Surrogate-model predictions

Pca21 ZrO2(110) on R-3m RbSmO2(10-14) by ML-r²SCAN+rVV10 => work of separation 1.7 J/m²
MoC(10-10) (P-6m2)/Nb(110) (Im-3m) by ML-r²SCAN+rVV10 => work of separation 6.5 J/m²
Mo2GaC(10-10) (P63/mmc)/ZrSiO4(100) (I41/amd) by ML-r²SCAN+rVV10 (remark: this method failed a lab check: work of separation) => work of separation 0.6 J/m²
Pm-3m NdHg(111) on Fm-3m VH2(111) by ML-r²SCAN+rVV10 => work of separation 2 J/m²